Estimates, from a fitted model

# ML-estimated volume per atom [Å³]; ML-estimated compression modulus [GPa]; ML-estimated linear thermal expansion coefficient [ppm/K]; ML-estimated heat conductivity [W/(m K)]; ML-estimated Young's modulus [GPa]
CaH6C6SO6 10.54, 24, 22.8, 1.9, 28
calcium arsenide (Ca3As2) 28.2, 45, 16.1, 2.8, 61
Li3Pr2Ga3O9 11.20, 120, 12.9, 3.0, 170
Cd0.96Ba0.04Te (F-43m, No. 216) 33.7, 41, 5.2, 2.7, 36
K2Ir3P2C0.5N0.5O11 13.86, 72, 12.2, 2.4, 90
La4BeO7 14.67, 130, 11.3, 2.5, 150
Ag2Al2As3 20.1, 69, 13.9, 1.8, 71
Ag2Ni2B12O21 9.18, 150, 8.0, 4.6, 170
EuNa3O5N9H2 12.59, 27, 23.6, 1.9, 34
Ba(TbS2)2 25.5, 65, 11.9, 1.5, 80
LaH2ClO2 (P21/m) 13.42, 55, 17.7, 2.2, 67
NaLi2V3H2O10 11.49, 41, 19.2, 1.9, 61
Na2HfS3O12 13.03, 40, 17.6, 2.3, 58
BaFeOF3 14.50, 65, 14.0, 2.3, 78
CSeF3 16.36, 9, 33.7, 1.7, 13
LiMnF5 11.70, 30, 23.5, 2.1, 57